Crystal & Method & Remark & Reversible work of separation per unit interface area [J m⁻²] \\
\hline
bilayer SnBi2S4 & ML-r²SCAN+rVV10 & this method failed a lab check & 0.280 \\